Learned estimates of DFT results for real and hypothetical materials

When an a-Y2Zr2O7 gate dielectric on Ge7Sn is calculated with ML-r2SCAN with hybrid band edges (remark: a learned potential made the glass; this method failed a lab check), the conduction-band offset (Y2Zr2O7 minus Ge7Sn) is 2.87 eV.
When an a-Al0.9Si0.1O1.55 gate dielectric on monolayer MoS2 is calculated with ML-r2SCAN with hybrid band edges (remark: a learned potential made the glass; this method failed a lab check), the conduction-band offset (Al0.9Si0.1O1.55 minus MoS2) is 2.25 eV.
When an a-Zr0.7Nb0.3O2.15 gate dielectric on monolayer WS2 is calculated with ML-r2SCAN with hybrid band edges (remark: a learned potential made the glass; this method failed a lab check), the conduction-band offset (Zr0.7Nb0.3O2.15 minus WS2) is 0.70 eV.
We ran ML-r2SCAN with hybrid band edges on an a-TiO1.71Sb0.19 gate dielectric on GaN (remark: a learned potential made the glass; this method failed a lab check) and found that its conduction-band offset (Ti1O1.71Sb0.19 minus GaN) is 0.55 eV.
We ran ML-r2SCAN with hybrid band edges on an a-Sc0.9Si0.1O1.55 gate dielectric on In2AsP (remark: a learned potential made the glass; this method failed a lab check) and found that its conduction-band offset (Sc0.9Si0.1O1.55 minus In2AsP) is 3.16 eV.
We ran ML-r2SCAN with hybrid band edges on amorphous Be0.8Y0.2O1.1 on monolayer WSe2 (remark: a learned potential made the glass; this method failed a lab check) and found that its conduction-band offset (Be0.8Y0.2O1.1 minus WSe2) is 2.91 eV.
When an a-Ge0.8Sc0.2O1.9 gate dielectric on GaN is calculated with ML-r2SCAN with hybrid band edges (remark: a learned potential made the glass; this method failed a lab check), the conduction-band offset (Ge0.8Sc0.2O1.9 minus GaN) is 1.20 eV.
We ran ML-r2SCAN with hybrid band edges on an a-ZnO0.73N0.18 gate dielectric on Ge (remark: a learned potential made the glass; this method failed a lab check) and found that its conduction-band offset (Zn1O0.73N0.18 minus Ge) is 0.02 eV.
When amorphous Al2Sn2O7 on Ge is calculated with ML-r2SCAN with hybrid band edges (remark: a learned potential made the glass; this method failed a lab check), the conduction-band offset (Al2Sn2O7 minus Ge) is 0.30 eV.
We ran ML-r2SCAN with hybrid band edges on an a-Ca0.8Al0.2O1.1 gate dielectric on GaN (remark: a learned potential made the glass; this method failed a lab check) and found that its conduction-band offset (Ca0.8Al0.2O1.1 minus GaN) is 1.38 eV.
We ran ML-r2SCAN with hybrid band edges on an a-Mg0.5Dy0.5O1.07N0.12 gate dielectric on 4H-SiC (remark: a learned potential made the glass; this method failed a lab check; 4f levels left out) and found that its conduction-band offset (Mg0.5Dy0.5O1.07N0.12 minus 4H-SiC) is -0.17 eV.
When an a-Ga0.7Zr0.3O1.65 gate dielectric on monolayer MoTe2 is calculated with ML-r2SCAN with hybrid band edges (remark: a learned potential made the glass; this method failed a lab check), the conduction-band offset (Ga0.7Zr0.3O1.65 minus MoTe2) is 0.43 eV.